According to ML-DFT (r2SCAN), Li4 Mn15 S21 (space group C2/m) has a modulus of the electron spin polarization P(EF) of 54 %.